* Cu3Mg2O6Ta (C2/c): ML-r2SCAN+U bulk modulus of elasticity 122 GPa
* Sc2PtSi2 (C2/m): ML-r2SCAN longitudinal wave velocity 5.81 km s⁻¹